Estimated by a model fitted to DFT

{"formula": "I4/mcm Hf2Ge(101) on Fm-3m TiN(100)", "xc": "surrogate r2SCAN+rVV10", "work of separation [J m-2]": 1.72}